Predictions of a model fitted to DFT for real and hypothetical materials (not first-principles results).

1. amorphous (ZrO2)0.817(Al2O3)0.148(Ta2O5)0.036: ML-DFT (r2SCAN) (remark: a learned potential made the glass) static dielectric constant 20
2. antiperovskite K3OI(100)/cubic ZrOS(100) stack: ML-r2SCAN+rVV10 (remark: this method failed a lab check) work of separation 2.2 J/m²
3. AsSiSe3 in #162, at a temperature of 300 K: ML-r2SCAN+rVV10 isotopically pure lattice thermal conductivity 1.8 W/(m K)
4. film of GaPb on HfO2: ML-DFT (r2SCAN) (remark: a learned potential made the glass) unrelaxed work of separation 0.3 J/m²
5. R-3m KLaO2(0001) on I4/mmm Dy2O2Te(101): ML-r2SCAN+rVV10 (remark: this method failed a lab check) work of separation 0.8 J/m²
6. amorphous (La2O3)0.357(SiO2)0.45(Y2O3)0.194: an ML model of a learned potential density 5.1 g/cm³
7. ThRhAl3 in #107: ML-DFT (r2SCAN) resistivity at 300 K 23 μΩ cm
8. Ag2CdSiTe3S in #1, temperature: 300: ML-r2SCAN+rVV10 mean lattice thermal conductivity with one isotope of each element at 300 K by the Boltzmann equation in r2SCAN 0.5 W/(m K)
9. BaSr7 in P-6m2, Sr and Ba on each other's sites, charge: 0: ML-DFT (r2SCAN) energy to exchange two nearby atoms -0.1 eV
10. Ni2Ag3Co in #227, (Co_Ag + Ag_Co) defect complex, charge: 0: ML-DFT (r2SCAN) energy to exchange two nearby atoms 0.2 eV
11. Li2TaVO6 in #146, Na substituting for Li (Na_Li), in the growth limit that most favours this defect: ML-r2SCAN with HSE06 band edges (remark: further charges may be stable) formation energy with Fermi level in mid gap 0.4 eV
12. Al6GaSi in #200: ML-DFT (r2SCAN) bulk modulus 87 GPa